Machine-learning estimates, not calculations

1. 4H-SiC, As_Si-Bi_C pair: surrogate HSE06 pair binding energy at total charge 0 0.92 eV